Surrogate-model predictions for real and hypothetical materials (not first-principles results):

We ran ML-r2SCAN+rVV10 with HSE06 band edges on P4/mmm TiAl(101) on R-3m CaGa2As2(11-20) (remark: this method failed a lab check) and found that its electron barrier height is 0.68 eV.
We ran ML-DFT (r2SCAN) on In3Ni4IrPt [I4/mcm] and found that its predicted energy gap is 0.00 eV.